Surrogate-model predictions

Compound  Case  Method  Remark  Result
cubic cadmium telluride  Cr in an interstitial position paired with Fe in an interstitial position  ML-HSE06  -  binding energy (E$_F$ at midgap, positive means attraction) 0.18 eV
diamond cubic silicon  substitutional Ba impurity paired with a substitutional Sb impurity  surrogate HSE06  shallow levels aren't counted  double donor level (+2/+1) above E$_v$ 0.06 eV